Machine-learning estimates, not calculations

## CuPd(110)/CaF₂(110) (fluorite type)
ML-estimated r2SCAN+rVV10 results
remark: this method failed a lab check: a work of adhesion's change between two substrates
separation work: 0.69 J/m²

## orthorhombic MoO₃(100) covered by cubic CoAl(110)
ML-estimated r2SCAN+rVV10 results
remark: this method failed a lab check: work of separation
ideal work of separation (W_sep): 1.6 J/m²

## Pnma GeS(001) on Ama2 Sr2SnS4(100)
ML-estimated r2SCAN+rVV10 results
ideal work of separation (W_sep): 0.55 J/m²

## orthorhombic Pd₇Se₄(010) covered by cubic Pd₃Sn(100)
ML-estimated r2SCAN+rVV10 results
ideal work of separation (W_sep): 2.46 J/m²

## MoSi2-type TaNi₂(112) covered by hexagonal Hf(0001)
ML-estimated r2SCAN+rVV10 results
ideal work of separation (W_sep): 4.77 J/m²

## P21/m ZrTe3(001) on P-62m Pt2Ge(10-10)
ML-estimated r2SCAN+rVV10 results
ideal work of separation (W_sep): 1.05 J/m²

## monoclinic Co₂Al₉(001) covered by β-Mo₂N(001)
ML-estimated r2SCAN+rVV10 results
ideal work of separation (W_sep): 3.46 J/m²

## tetragonal BaTiO₃(110) covered by trigonal Co₂AlSi₂(01-11)
ML-estimated r2SCAN+rVV10 results
remark: this method failed a lab check: work of separation
ideal work of separation (W_sep): 1.27 J/m²

## I-42d AgInSe2(110) on P-3m1 SrMg2N2(10-11)
ML-estimated r2SCAN+rVV10 results
ideal work of separation (W_sep): 0.72 J/m²

## hexagonal Ti₂AlC(0001) covered by rhombohedral LaCuO₃(01-12)
ML-estimated r2SCAN+rVV10 results
ideal work of separation (W_sep): 8.94 J/m²

## cubic TiRu(110) covered by cubic Pd₁₆S₇(110)
ML-estimated r2SCAN+rVV10 results
ideal work of separation (W_sep): 3.92 J/m²

## orthorhombic AlO₂H(100) covered by cubic CoSi(100)
ML-estimated r2SCAN+rVV10 results
remark: this method failed a lab check: work of separation
ideal work of separation (W_sep): 0.62 J/m²